Machine-learning estimates, not calculations

At the ML-r2SCAN+rVV10 level, cubic Rb2PtCl6(110) on a cubic Ge(110) substrate shows a work of interfacial separation of 0.6 J/m2.
At the ML-r2SCAN+rVV10 level, cubic ScNi2(111) on a rhombohedral Bi2Te3(0001) substrate (remark: this method failed a lab check: work of separation) shows a work of interfacial separation of 1.94 J/m2.